Machine-learning estimates, not calculations

1. fluorite-type CoSi2, H(Si) diffusing via V(Si): ML-r2SCAN hopping barrier for long-range diffusion 1.57 eV
2. GaP (F-43m), interstitial Ni atom, q = +1, zinc-blende: ML-estimated r2SCAN migration enthalpy 0.4 eV
3. HfO2 (P21/c), interstitial Al, q = +1, monoclinic: surrogate r2SCAN migration energy 2.5 eV
4. Cu2O, P atom at an interstitial site [+5], cuprite: ML-predicted r2SCAN migration barrier 1.53 eV
5. InGaZnO4 (P2/m), interstitial Ta atoms in charge state +3, ordered crystalline: ML-HSE06 kinetic barrier to long-range diffusion 1.16 eV
6. HfSiO4 (I41/amd), P hopping via vacancies, zircon-type, on O's site, paired with a vacancy of O, charge -1: ML-estimated r2SCAN hopping barrier for long-range diffusion 3.94 eV
7. β-Ga2O3, Ta_int [+2]: surrogate r2SCAN migration barrier 1.13 eV
8. MgO (Fm-3m), mobile interstitial As [0], rock-salt: ML-estimated HSE06 diffusion barrier 0.49 eV
9. bixbyite Y2O3, -2 state of O-site Si with an adjacent O vacancy: surrogate r2SCAN migration enthalpy 3.13 eV
10. Co (P63/mmc), Hf(Co) diffusing via V(Co), hcp: estimated r2SCAN diffusion barrier 1.01 eV
11. Si (Fd-3m), In(Si) diffusing via V(Si) carrying total charge -2, diamond-cubic: ML-predicted HSE06 hopping barrier for long-range diffusion 1.76 eV
12. GaSb, C_i(-2), zinc-blende: estimated HSE06 kinetic barrier to long-range diffusion 0.86 eV
13. zinc-blende ZnS, Ge(Zn) diffusing via V(Zn) with charge 0: estimated HSE06 activation energy for migration 1.86 eV
14. SiC (P63mc), substitutional S on the C sublattice diffusing with a C vacancy in charge state +2, 4H: ML-estimated r2SCAN activation energy for migration 4.77 eV
15. CaF2, mobile interstitial Sn, q = +2, fluorite-type: estimated r2SCAN migration barrier 1.76 eV
16. WS2 (P63/mmc), interstitial Ge atom in the +2 charge state, bulk 2H: surrogate r2SCAN rate-limiting migration barrier 1.25 eV